Sc6Se3S4 in R3 by ML-GGA-PBEsol → shear modulus 54 GPa
BaCuF6 in P-1 by ML-r²SCAN → shear modulus 22.5 GPa
Al5 Fe7 Ir4 V1 in P3m1 by ML-r²SCAN → shear modulus 92 GPa
Al1 Ca5 Ru2 in I4/mcm by ML-r²SCAN → shear modulus 19.3 GPa
C4 Cs1 La1 O8 in Cmcm by ML-r²SCAN → shear modulus 16.0 GPa
AlCo2Bi3RuRh2 in Pm by ML-r²SCAN → shear modulus 40.5 GPa
C$_{12}$H$_{10}$CoKIr$_{10}$ in C2/c by ML-r2SCAN+rVV10 → shear modulus 45.6 GPa
La4 Rh3 Ru12 Si48 Te1 in R$\bar{3}$ by ML-r²SCAN → shear modulus 85 GPa
AgW31 in Fm-3m by ML-r²SCAN → shear modulus 155 GPa
Au4 Pt2 Sr1 in I4/mmm by ML-r²SCAN → shear modulus 35.0 GPa
Ba5 Ga1 Te22 Zr21 in C2/m by ML-r2SCAN+rVV10 → shear modulus 39.8 GPa
As4 Co3 Mg3 O16 in P2$_1$/c by ML-r2SCAN+U → shear modulus 47.1 GPa